Surrogate-model predictions

Formula  System  Method  Fermi-level-dependent binding energy at mid-gap [eV]
wurtzite GaN  complex of As at a Ga site and C substituting for Ga  ML-HSE06  -0.12